Properties predicted by machine learning:

Calculations on BaLa on amorphous ZrO2 with ML-r2SCAN meta-GGA (remark: a learned potential made the glass; this method failed a lab check) yield an effective work function of the metal on the dielectric of 3.55 eV.
Calculations on Zn3V on amorphous HfSiO4 with 2 O/nm² between them with ML-r2SCAN meta-GGA (remark: a learned potential made the glass; this method failed a lab check) yield an effective work function of the metal on the dielectric of 4.49 eV.
With ML-r2SCAN meta-GGA, we obtain for AlSc on amorphous SiO2 (remark: a learned potential made the glass; this method failed a lab check) an effective work function of the metal on the dielectric of 3.51 eV.
With ML-r2SCAN meta-GGA, we obtain for Pt3Ru on amorphous Al2O3 with 7 O/nm² between them (remark: a learned potential made the glass; this method failed a lab check) an effective work function of the metal on the dielectric of 6.49 eV.
With ML-r2SCAN meta-GGA, we obtain for amorphous SiO₂ covered by Au₃Ti (remark: a learned potential made the glass; this method failed a lab check) an effective work function of the metal on the dielectric of 4.33 eV.
With ML-r2SCAN meta-GGA, we obtain for amorphous HfO₂ covered by Fe₃Zn, with 7 interfacial O atoms per nm² (remark: a learned potential made the glass; this method failed a lab check) an effective work function of the metal on the dielectric of 4.75 eV.
With ML-r2SCAN meta-GGA, we obtain for amorphous SiO₂ covered by Ag₃Ni (remark: a learned potential made the glass; this method failed a lab check) an effective work function of the metal on the dielectric of 4.01 eV.
Calculations on Os3Pt on amorphous HfSiO4 with 4.5 O/nm² between them with ML-r2SCAN meta-GGA (remark: a learned potential made the glass; this method failed a lab check) yield an effective work function of the metal on the dielectric of 5.64 eV.
Calculations on amorphous SiO₂ covered by largely disordered ScNi with ML-r2SCAN meta-GGA (remark: a learned potential made the glass; this method failed a lab check) yield an effective work function of the metal on the dielectric of 3.30 eV.
Calculations on amorphous ZrO₂ covered by Be₃W with ML-r2SCAN meta-GGA (remark: a learned potential made the glass; this method failed a lab check) yield an effective work function of the metal on the dielectric of 3.82 eV.
With ML-r2SCAN meta-GGA, we obtain for amorphous Al₂O₃ covered by largely disordered BeIr, with 7 interfacial O atoms per nm² (remark: a learned potential made the glass; this method failed a lab check) an effective work function of the metal on the dielectric of 4.94 eV.
With ML-r2SCAN meta-GGA, we obtain for largely disordered Re3Y on amorphous HfO2 (remark: a learned potential made the glass; this method failed a lab check) an effective work function of the metal on the dielectric of 3.60 eV.
Calculations on amorphous HfO₂ covered by largely disordered Lu₃W, with 7 interfacial O atoms per nm² with ML-r2SCAN meta-GGA (remark: a learned potential made the glass; this method failed a lab check) yield an effective work function of the metal on the dielectric of 3.34 eV.
Calculations on Ag3Zr on amorphous ZrO2 with ML-r2SCAN meta-GGA (remark: a learned potential made the glass; this method failed a lab check) yield an effective work function of the metal on the dielectric of 3.82 eV.
Calculations on largely disordered Zr3Rh on amorphous HfO2 with 7 O/nm² between them with ML-r2SCAN meta-GGA (remark: a learned potential made the glass; this method failed a lab check) yield an effective work function of the metal on the dielectric of 3.53 eV.
With ML-r2SCAN meta-GGA, we obtain for Bi3Ta on amorphous SiO2 (remark: a learned potential made the glass; this method failed a lab check) an effective work function of the metal on the dielectric of 4.11 eV.